Estimates, from a fitted model

For each compound: ML-estimated compression modulus [GPa]; ML-estimated maximum zone-centre phonon frequency [cm⁻¹]; ML-estimated thermal conductivity [W/m·K]
ZnFeAlO4 (Imma): 190 740 6.8
Sr0.6Ca9.4P6H2O26: 89 1600 1.91
CsNiCl2.55Br0.45: 21.8 320 0.85
Sm0.1Pr2.9AlO: 74 360 17.7
RbMn3Sb3O11: 122 770 3.12
Mg2SrLi2Si2: 44.5 390 2.25
SrCa5O6: 109 440 8.0
Ca0.11Mn0.89Cr2O4 (Fd-3m): 198 680 7.2
Ba9Fe2Si3PbS19: 44.5 560 0.74
C2CuLi2O6: 48.0 1600 2.85
W0.25Ta0.75C0.98: 353 630 33.2
Ti2C0.97La0.03S: 187 600 25.0
EuPd2.7In0.3B0.48: 120 380 13.9
MnRuSb: 118 240 11.9
Ca6Cl3O2: 48.8 370 6.4
CrIO6Sr2: 109 760 1.65
CoCu3Mg: 112 320 36.9
K3AlH6: 22.1 1400 2.48
Nb2Mn: 199 300 21.2
SiAsH12C3: 8.3 3000 2.12
GaCrO2: 125 660 12.4
PbIn2Se4: 41.6 190 0.72
Cs2TeF6: 15.7 530 0.68
Yb8H2O13: 142 1100 3.56
FePdO2 (R-3m): 182 680 78
Dy2SiSn2O9: 170 930 2.44
NiCuO2: 148 600 10.9
NO3: 8.5 1900 3.27
Ca2SiS4: 47.0 540 2.56
PdNbMo: 224 260 39.6
SrZn2(SeO4)2·H2O: 56 1600 1.25
Ge2Pt2Sm: 141 240 14.5